Surrogate-model predictions

formula  theory  remark  ideal work of separation [J m⁻²]
P63/mmc Sr(0001) on P-3m1 SrMg2N2(0001)  surrogate r2SCAN+rVV10  this method failed a lab check: work of separation  0.64
CsCl-type VTc(100) on top of CsCl-type ErMg(110)  surrogate r2SCAN+rVV10  -  3.56
cubic Co$_{2}$MnSi(110) on top of orthorhombic LaRh(010)  surrogate r2SCAN+rVV10  -  2.53
P63/mmc V2AlC(10-10) on P63mc KSnAs(10-10)  surrogate r2SCAN+rVV10  this method failed a lab check: work of separation  1.33
P-6m2 WN(10-10) on Fm-3m HfO2(111)  surrogate r2SCAN+rVV10  this method failed a lab check: work of separation  0.83
Fm-3m PrH2(110) on R3c BiAlO3(11-20)  surrogate r2SCAN+rVV10  this method failed a lab check: work of separation  2.7
monoclinic Ti$_{8}$Se$_{3}$(001) on top of face-centered cubic Pd(110)  surrogate r2SCAN+rVV10  -  4.2
hexagonal ScB$_{2}$(10$\bar{1}$1) on top of tetragonal Hf$_{2}$Si(211)  surrogate r2SCAN+rVV10  -  3.46
Bi(0001) on B-terminated MgB$_{2}$(10$\bar{1}$4)  surrogate r2SCAN+rVV10  this method has passed no lab check, and failed one on pairs that react  0.74
Ag(001) on Ta$_{2}$Si(101)  surrogate r2SCAN+rVV10  this method has passed no lab check, and failed one on pairs that react  2.49
orthorhombic perovskite KNbO$_{3}$(100) on top of cubic HgF$_{2}$(110)  surrogate r2SCAN+rVV10  -  0.75
tetragonal NbP(001) on top of tetragonal Pd$_{4}$S(110)  surrogate r2SCAN+rVV10  -  4.18
Fd-3m TiW(111) [bcc (111)] on F-43m BeTe(111)B  surrogate r2SCAN+rVV10  this method failed a lab check: work of separation  2.38
CsCl-type TiRe(100) on top of L-Mg$_{2}$NF(001)  surrogate r2SCAN+rVV10  this method failed a lab check: work of separation  2.12
tetragonal Pt$_{2}$Si(101) on top of rhombohedral Ba$_{2}$PCl(01$\bar{1}$2)  surrogate r2SCAN+rVV10  this method failed a lab check: work of separation  0.73
P63/mmc PdTe(10-10) on R-3c LaCuO3(01-12)  surrogate r2SCAN+rVV10  -  1.29
cubic GaSb(111)A on top of rhombohedral Bi$_{2}$Se$_{3}$(0001)  surrogate r2SCAN+rVV10  -  0.45
C15 PrPt$_{2}$(100) on top of scheelite-type CaZnF$_{4}$(001)  surrogate r2SCAN+rVV10  this method failed a lab check: work of separation  1.67
tetragonal TiSb$_{2}$(110) on top of L12-ordered CuAu$_{3}$(111)  surrogate r2SCAN+rVV10  -  2.23
cubic LaPb$_{3}$(100) on top of rhombohedral MnTiO$_{3}$(10$\bar{1}$4)  surrogate r2SCAN+rVV10  this method failed a lab check: work of separation  1.41
cubic InSb(100) on top of cubic SrSe(100)  surrogate r2SCAN+rVV10  -  0.62
monoclinic Ga$_{2}$O$_{3}$(100) on top of Nowotny–Juza LiZnN(110)  surrogate r2SCAN+rVV10  -  0.98
B2 NdCd(111) on top of half-Heusler ThNiSn(110)  surrogate r2SCAN+rVV10  this method failed a lab check: work of separation  2.14
Be(0001) on TiSi(001)  surrogate r2SCAN+rVV10  this method has passed no lab check, and failed one on pairs that react  2.46
cubic TiIr$_{3}$(110) on top of tetragonal Y$_{2}$BiO$_{2}$(103)  surrogate r2SCAN+rVV10  -  2.23
cubic ZrIr$_{3}$(100) on top of rhombohedral CuRhO$_{2}$(01$\bar{1}$2)  surrogate r2SCAN+rVV10  this method failed a lab check: work of separation  3.24
Al(111) on CeO$_{2}$(111)  surrogate r2SCAN+rVV10  this method failed a lab check: a work of adhesion's change between two substrates  1.8
face-centered cubic Rh(110) on top of α-NdB$_{3}$O$_{6}$(10$\bar{1}$)  surrogate r2SCAN+rVV10  this method failed a lab check: work of separation  1.16
antifluorite K$_{2}$Te(110) on top of orthorhombic LaFeO$_{3}$(100)  surrogate r2SCAN+rVV10  -  0.87
rhombohedral SrNiF$_{6}$(11$\bar{2}$0) on top of cubic ScPdSb(100)  surrogate r2SCAN+rVV10  -  2.53
F-43m CdTe(111)B on Fd-3m C(111)  surrogate r2SCAN+rVV10  -  2.19
P6422 TaSi2(0001) on Pm-3m CuAu3(111)  surrogate r2SCAN+rVV10  -  3.02